# Learned estimates of DFT results for materials that may not exist (not first-principles results)

Crystal & Functional & Remark & Work of separation (WoS) [J m⁻²] \\
\hline
tetragonal Zr$_{2}$Ni(110) on hexagonal Ti(0001) & ML-r2SCAN+rVV10 & this method failed a lab check & 3.97 \\
hexagonal Pt$_{2}$B(0001) on rhombohedral CuGaO$_{2}$(01-12) & ML-r2SCAN+rVV10 & this method failed a lab check & 1.57 \\
I4/mmm Ba2ZrO4(001) on P63/mmc LiO(0001) & ML-r2SCAN+rVV10 & this method failed a lab check & 0.97 \\
zircon-type HfSiO$_{4}$(101) on cubic PbSe(110) & ML-r2SCAN+rVV10 & this method failed a lab check & 0.85 \\
hexagonal MoSe$_{2}$(0001) on trigonal Sb$_{2}$Te(0001) & ML-r2SCAN+rVV10 & this method failed a lab check & 0.32 \\
hexagonal CdSe(11-20) on cubic OsSi(110) & ML-r2SCAN+rVV10 & this method failed a lab check & 1.51 \\
Pm-3m VIr3(111) on Fm-3m PbSe(100) & ML-r2SCAN+rVV10 & this method failed a lab check & 1.86 \\
Fm-3m HfO2(110) on C2/c CaAl4O7(11-1) & ML-r2SCAN+rVV10 & this method failed a lab check & 2.51 \\
cubic GaSb(110) on rhombohedral Al$_{2}$O$_{3}$(0001) & ML-r2SCAN+rVV10 & this method failed a lab check & 0.52 \\
body-centered tetragonal In(101) on rhombohedral KLaO$_{2}$(10-14) & ML-r2SCAN+rVV10 & this method failed a lab check & 0.64 \\
orthorhombic Mo$_{2}$C(010) on rhombohedral LaAlO$_{3}$(11-20) & ML-r2SCAN+rVV10 & this method failed a lab check & 2.21 \\
P63/mmc Ti3Al(0001) on Fm-3m PbS(111) & ML-r2SCAN+rVV10 & this method failed a lab check & 2.32 \\